Estimated by a model fitted to DFT

Task: estimate the ML-predicted DFT-HSE06 result for beryllium on the copper site paired with sodium on the copper site (Be_Cu–Na_Cu) in cuprous oxide (Cu₂O) (Pn-3m).
Answer: binding energy of the complex for EF at the VBM (positive if bound) 0.4 eV